Surrogate-model predictions

* Os (0001) on top of orthorhombic perovskite-structured NaTaO3 (010): ML-predicted r²SCAN+rVV10 (remark: this method failed a lab check: a work of adhesion's change between two substrates) ideal work of separation (W_sep) 1 J/m²
* Pmmn Cu3Ge(001) on Cmcm ZrGe2(010): ML-predicted r²SCAN+rVV10 separation work 2.6 J/m²
* P21/m Ir4Si5(001) on F-43m AlAs(100): ML-predicted r²SCAN+rVV10 (remark: this method failed a lab check: work of separation) separation work 2.4 J/m²
* Fe (110) on top of rock salt-structured NaF (110): ML-predicted r²SCAN+rVV10 (remark: this method failed a lab check: a work of adhesion's change between two substrates) ideal work of separation (W_sep) 0.8 J/m²
* YbSi2 (11-21)/Ti9Se2 (010) interface: ML-predicted r²SCAN+rVV10 separation work 2.3 J/m²
* I4/mmm In(001) on I4/mcm W5Si3(101): ML-predicted r²SCAN+rVV10 separation work 2.3 J/m²
* Fe (110)/TiSe (10-10) interface: ML-predicted r²SCAN+rVV10 separation work 2.8 J/m²
* MnPt (001)/GaAs (100) interface: ML-predicted r²SCAN+rVV10 (remark: this method failed a lab check: work of separation) separation work 2.5 J/m²
* Ni(111) on Co-ended CoSi(111) (FeSi structure): ML-predicted r²SCAN+rVV10 (remark: this method has passed no lab check, and failed one on pairs that react) ideal work of separation (W_sep) 4.1 J/m²
* YH2 (111)/TiH2 (101) interface: ML-predicted r²SCAN+rVV10 separation work 1.4 J/m²
* Bi2MgO6 (110)/SrTiN2 (001) interface: ML-predicted r²SCAN+rVV10 separation work 1.9 J/m²
* NiSi2 (111)/rhombohedral MoS2 (0001) interface: ML-predicted r²SCAN+rVV10 (remark: this method failed a lab check: work of separation) separation work 0.4 J/m²
* K(110) on PbO(001) (litharge structure): ML-predicted r²SCAN+rVV10 (remark: this method failed a lab check: a work of adhesion's change between two substrates) ideal work of separation (W_sep) 0.3 J/m²
* F-43m YNiSb(110) on P21/m HfS3(001): ML-predicted r²SCAN+rVV10 separation work 1.2 J/m²
* Mg (0001)/ZnO (11-20) interface: ML-predicted r²SCAN+rVV10 (remark: this method failed a lab check: work of separation) separation work 1.5 J/m²
* Ta5B6 (010)/LiH (100) interface: ML-predicted r²SCAN+rVV10 (remark: this method failed a lab check: work of separation) separation work 1.4 J/m²
* IrO2 (100)/HfSiO4 (101) interface: ML-predicted r²SCAN+rVV10 (remark: this method failed a lab check: work of separation) separation work 1.9 J/m²
* C2/m NbSb2(10-1) on Pm-3n Mo3Ga(111): ML-predicted r²SCAN+rVV10 separation work 2.5 J/m²
* tetragonal YSi2 (001)/ZnF2 (100) interface: ML-predicted r²SCAN+rVV10 (remark: this method failed a lab check: work of separation) separation work 0.5 J/m²
* body-centered cubic W (100)/Ti3SiC2 (0001) interface: ML-predicted r²SCAN+rVV10 separation work 5.8 J/m²
* Hf (10-11)/ZnSiO3 (010) interface: ML-predicted r²SCAN+rVV10 (remark: this method failed a lab check: work of separation) separation work 2.5 J/m²
* CeO2 (110)/SnO2 (110) interface: ML-predicted r²SCAN+rVV10 separation work 1.3 J/m²
* Fm-3m TaC(100) on Fm-3m ScB12(111): ML-predicted r²SCAN+rVV10 separation work 3.1 J/m²
* NiAl (110)/AgCoO2 (10-10) interface: ML-predicted r²SCAN+rVV10 (remark: this method failed a lab check: work of separation) separation work 2.2 J/m²
* PdSe2 (001)/BaMg2Sb2 (0001) interface: ML-predicted r²SCAN+rVV10 separation work 0.6 J/m²
* P42/mnm CoGa3(001) on F-43m InAs(100): ML-predicted r²SCAN+rVV10 (remark: this method failed a lab check: work of separation) separation work 2.1 J/m²
* Lu (10-11)/RbCaF3 (110) interface: ML-predicted r²SCAN+rVV10 (remark: this method failed a lab check: work of separation) separation work 1.3 J/m²
* SiTe2 (0001)/TeO2 (110) interface: ML-predicted r²SCAN+rVV10 (remark: this method failed a lab check: work of separation) separation work 0.2 J/m²
* BiNbO4 (010)/Ba5Nb4O15 (0001) interface: ML-predicted r²SCAN+rVV10 separation work 0.8 J/m²
* Al (111) on top of B-terminated aluminium diboride-structured YB2 (0001): ML-predicted r²SCAN+rVV10 (remark: this method has passed no lab check, and failed one on pairs that react) ideal work of separation (W_sep) 3.8 J/m²
* FeAs2 (010)/Si (110) interface: ML-predicted r²SCAN+rVV10 separation work 2.4 J/m²
* TmAu (110)/Cr3C2 (001) interface: ML-predicted r²SCAN+rVV10 separation work 3.2 J/m²